{"formula": "InGa7Se20", "sg": "C2/m, no. 12", "xc": "ML-r2SCAN", "bulk modulus [GPa]": 17.3}
{"formula": "TlBiSeS2", "sg": "Immm", "case": "(110) surface", "xc": "an ML model of the study of adsorption in HSE06 (starting from r2SCAN+rVV10's structures)", "adsorption energy of CO by HSE06 [eV]": -0.07}
{"formula": "hexagonal HfB2(0001) on a tetragonal PdSe(001) substrate", "xc": "ML-r2SCAN+rVV10", "remark": "this method failed a lab check", "work of separation [J/m²]": 3.77}
{"formula": "film of HfSn on 4H-SiC(000-1)", "xc": "ML-r2SCAN with HSE06 band edges", "remark": "this method failed a lab check", "electron barrier [eV]": 1.21}
{"formula": "CuClF10", "sg": "P2_1/c, no. 14", "case": "carriers: electrons", "xc": "ML-HSE06 with spin-orbit coupling where it matters", "mean electron mass [m_e]": 3.2}
{"formula": "AlAgSb8Te2Se12", "sg": "Fmmm, no. 69", "case": "temperature: 300", "xc": "ML-r2SCAN+rVV10", "mean lattice thermal conductivity with one isotope of each element at 300 K by the Boltzmann equation in r2SCAN [W/(m K)]": 0.70}
{"formula": "amorphous Fe63Nb21Co16", "xc": "ML-r2SCAN", "remark": "a learned potential made the glass", "density [g/cm³]": 8.18}
{"formula": "Ti3VNi2O", "sg": "Fd-3m", "xc": "ML-PBEsol", "shear modulus [GPa]": 101}
{"formula": "K4LaY3Si3SnO16", "sg": "P21", "xc": "ML-HSE06", "electronic permittivity": 2.99}
{"formula": "amorphous Ge13S48Sb39", "xc": "ML-HSE06", "remark": "a learned potential made the glass", "predicted gap without tail states [eV]": 1.97}
{"formula": "F-43m CuBr(110) on F-43m GaSb(110)", "xc": "ML-r2SCAN+rVV10 with HSE06 band edges", "valence offset (film less substrate) [eV]": -1.03}
{"formula": "interface of Hg0.375Cd0.625S with MgS0.25Se0.75, (001) orientation, at the in-plane lattice constant of InP", "xc": "ML-HSE06 + SOC", "remark": "this method failed a lab check", "electron barrier from the first layer into the second [eV]": 1.68}
{"formula": "amorphous Ge12Te67S21 (at.%)", "xc": "ML-r2SCAN+rVV10", "remark": "a learned potential made the glass", "density [g/cm³]": 4.98}
{"formula": "Cc Cu2SiSe3(010) on P-4m2 InGaP2(112) [zincblende (110)]", "xc": "ML-r2SCAN+rVV10 with HSE06 band edges", "valence offset (film less substrate) [eV]": 0.38}
{"formula": "ZnTe", "sg": "Pa-3, no. 205", "case": "N_Te", "xc": "ML-r2SCAN with HSE06 band edges", "remark": "further charges may be stable", "transition level above valence band (0/-1) [eV]": 0.03}
{"formula": "Sc6As5S", "sg": "C2/m, no. 12", "xc": "ML-PBEsol", "shear modulus [GPa]": 64}
{"formula": "GaAs", "sg": "Pnnm, no. 58", "case": "(101) face, from the bulk band edges", "xc": "ML-HSE06", "ionization energy [eV]": 5.08}
{"formula": "interface of GaP with Si0.0625Ge0.9375, (001) orientation, at the in-plane lattice constant of Ge", "xc": "ML-HSE06 + SOC", "remark": "this method failed a lab check", "electron barrier from the first layer into the second [eV]": 0.12}
{"formula": "amorphous Zr0.43Al0.31Y0.18Hf0.08O0.952N0.535", "xc": "ML-r2SCAN", "remark": "a learned potential made the glass", "static dielectric constant": 20.5}
{"formula": "KAlGe2O6", "sg": "I4_1/a, no. 88", "xc": "ML-r2SCAN+U", "predicted band gap [eV]": 4.18}
{"formula": "Sb9As6O25F20", "sg": "P1, no. 1", "xc": "ML-r2SCAN+rVV10", "energy of formation [eV/atom]": -1.79}
{"formula": "Ti3Pt5 on GaP(001)", "xc": "ML-r2SCAN with HSE06 band edges", "remark": "this method failed a lab check", "electron barrier [eV]": 1.10}
{"formula": "amorphous Ag3Sb20Te13Se64 (at.%)", "xc": "ML-r2SCAN with HSE06's shift", "remark": "a learned potential made the glass; this method failed a lab check", "predicted Tauc gap [eV]": 0.93}
{"formula": "amorphous Ge17As21Sb19Se43 (at.%)", "xc": "ML-r2SCAN+D3", "remark": "a learned potential made the glass", "formation energy [eV/atom]": -0.07}